At the ML-r2SCAN+rVV10 shifted to the HSE06 gap level, B12H8CdF2O5 in P-1 shows a theoretical maximum power conversion efficiency of a 0.5 μm thick solar cell from direct absorption of 0.0 %.

At the ML-r2SCAN+rVV10 shifted to the HSE06 gap level, As4S4 in C2/c shows a theoretical maximum power conversion efficiency of a 0.5 μm thick solar cell from direct absorption of 7.9 %.

According to ML-r2SCAN+rVV10 shifted to the HSE06 gap, C6H14MnGdN10O7 in P-1 has a theoretical maximum power conversion efficiency of a 0.5 μm thick solar cell from direct absorption of 1.1 %.

At the ML-r2SCAN shifted to the HSE06 gap level, RaCa3O4 in Pm-3m shows a theoretical maximum power conversion efficiency of a 0.5 μm thick solar cell from direct absorption of 0.2 %.

At the ML-r2SCAN shifted to the HSE06 gap + spin-orbit coupling level, Ba2TeO in P4/nmm shows a theoretical maximum power conversion efficiency of a 0.5 μm thick solar cell from direct absorption of 10.1 %.

According to ML-r2SCAN+rVV10 shifted to the HSE06 gap, Si9H9ClCuN5 in P-1 has a theoretical maximum power conversion efficiency of a 0.5 μm thick solar cell from direct absorption of 1.2 %.

At the ML-r2SCAN shifted to the HSE06 gap level, KVTe3 in P212121 shows a theoretical maximum power conversion efficiency of a 0.5 μm thick solar cell from direct absorption of 22.0 %.

At the ML-r2SCAN shifted to the HSE06 gap level, BaBeAsPH2 in P-1 shows a theoretical maximum power conversion efficiency of a 0.5 μm thick solar cell from direct absorption of 15.0 %.

At the ML-r2SCAN shifted to the HSE06 gap level, Na4MgHgSe4O12 in P3 shows a theoretical maximum power conversion efficiency of a 0.5 μm thick solar cell from direct absorption of 0.0 %.

According to ML-r2SCAN+rVV10 shifted to the HSE06 gap, C9H8Cl2O in P2_1/c has a theoretical maximum power conversion efficiency of a 0.5 μm thick solar cell from direct absorption of 0.1 %.

At the ML-r2SCAN shifted to the HSE06 gap level, Zn2Si3O8 in C2/m shows a theoretical maximum power conversion efficiency of a 0.5 μm thick solar cell from direct absorption of 0.0 %.

At the ML-r2SCAN+U+rVV10 shifted to the HSE06 gap level, LiCaH4P4O14 in P-1 shows a theoretical maximum power conversion efficiency of a 0.5 μm thick solar cell from direct absorption of 0.3 %.

According to ML-r2SCAN shifted to the HSE06 gap, Mg3NiHg2Mo6O24 in C2 has a theoretical maximum power conversion efficiency of a 0.5 μm thick solar cell from direct absorption of 0.1 %.

At the ML-r2SCAN shifted to the HSE06 gap level, Sr4CaF10 in I4cm shows a theoretical maximum power conversion efficiency of a 0.5 μm thick solar cell from direct absorption of 0.0 %.

At the ML-r2SCAN shifted to the HSE06 gap level, CuTaO3 in R-3 shows a theoretical maximum power conversion efficiency of a 0.5 μm thick solar cell from direct absorption of 5.8 %.

At the ML-r2SCAN+rVV10 shifted to the HSE06 gap level, Na2USb2O6 in C2/m shows a theoretical maximum power conversion efficiency of a 0.5 μm thick solar cell from direct absorption of 10.9 %.